Rough figures, taken from calculations and perturbed at random

- alpha-Al2O3 in R-3c, Mg on Al's site next to Ti on Al's site: approximate HSE binding energy Eb (Mg_Al[-] + Ti_Al[-] → (Mg_Al–Ti_Al)[2-], isolated defects minus complex) -0.26 eV